Rough figures, taken from calculations and perturbed at random.

The approximate r²SCAN+rVV10 with HSE06 band edges conduction offset (film less substrate) for cubic copper niobium selenide (110) deposited on orthorhombic BaB2Se6(001) is about 0.1 eV.
The approximate HSE06 functional places the segregation energy (from the interior of In0.25Ga0.75As) for Ge_Ga or Ge_In at the In0.25Ga0.75As/GaAs(001) interface (1.56×10¹⁴ cm⁻²) at -0.01 eV.
The value we adopt for the approximate r²SCAN lowest energy found relative to the nearest pair (charge -3, 4.6 Å apart) of a N dopant on an O site neighboring a Sr dopant on a Hf site in monoclinic hafnia (P21/c, No. 14) is about -0.24 eV.
Approximate r²SCAN (VASP, on a learned potential's structure, coarse mesh) predicts the segregation energy per defect for a Ru (20-21) grain boundary with interstitial S at site 1 and substitutional O at the loose site to be -1.6 eV.
Within the approximate r²SCAN+rVV10 with HSE06 band edges approximation, the valence offset (film less substrate) for cubic cadmium sulfide (110) deposited on rhombohedral aluminum fluoride (10-14) takes the value about 5.01 eV.
This section concerns the In–vacancy pair moving on the Ag sublattice in fcc silver (Fm-3m, No. 225), whose activation energy of diffusion in approximate r²SCAN is about 1.63 eV.
Evaluating the segregation energy (from the interior of In0.25Ga0.75As) for Ge_Ga or Ge_In at the In0.25Ga0.75As/GaAs(001) interface (1.56×10¹⁴ cm⁻²) with approximate HSE06 gives 0.06 eV.
Estimated hole barrier from the lower sheet into the upper for tungsten sulfoselenide/In2Se3-oct bilayer (remark: this method failed a lab check: barrier for holes) (approximate r²SCAN+rVV10 with HSE06 band edges): -0.7 eV.
Going by approximate r²SCAN, the segregation energy (from the interior of Si) for the Li interstitial at the interface between Si0.75Ge0.25 and the Si(110) substrate (0.6×10¹⁴ cm⁻²) (remark: the alloy is an ordered stand-in) should be -0.08 eV.
With approximate r²SCAN+rVV10 with HSE06 band edges, the electron barrier from the lower sheet into the upper for ZrSSe on PtSe2 is -0.58 eV.
Next is a F dopant on an O site neighboring a F dopant on an O site in tetragonal STO (remark: sensitive to the host's soft mode; the perfect host can distort, which the reference lacks), where approximate r²SCAN puts the lowest energy found relative to the nearest pair (charge +2, 4.68 Å apart) at -0.12 eV.
